Surrogate-model predictions

* cubic AlAs(110) covered by fcc Ac(111): ML-predicted r²SCAN+rVV10 (remark: this method failed a lab check: work of separation) interfacial work of separation 1.55 J/m^2
* cubic SrF$_2$(110) covered by hexagonal Zr$_5$Si$_3$(10$\bar{1}$0): ML-predicted r²SCAN+rVV10 (remark: this method failed a lab check: work of separation) interfacial work of separation 1.14 J/m^2